crystal	symmetry	functional	elastic tensor component C13 [GPa]
V2Au3Pt3	Pmmm	ML-DFT-r2SCAN	164
Pt2Sn	Pmmn	ML-DFT-r2SCAN	141
Ac2SiAg2Ge3Ir4	P-3m1	ML-DFT-r2SCAN	94
Be3In2IrPbO8	C222_1	ML-DFT-r2SCAN	112